formula & symmetry & functional & mean electron mass [m_e] \\
\hline
P6H4S4 & P21/c & ML-r2SCAN+rVV10 & 1.56 \\